Machine-learning estimates, not calculations

Migration of the S<sub>O</sub>–V<sub>O</sub> pair in wurtzite beryllium oxide (q=0) was studied in ML-predicted HSE06, where its migration barrier equals 5.21 eV. Within surrogate r2SCAN, diffusion of interstitial tellurium in tetragonal zirconia (q=0) is found to have a migration barrier of 1.09 eV. Within ML-r2SCAN, diffusion of interstitial tantalum in bulk 2H-tungsten diselenide (q=+1) is found to have a migration barrier of 1.67 eV. Within surrogate r2SCAN, diffusion of interstitial indium in β-silicon nitride (q=+3) is found to have a migration barrier of 0.18 eV.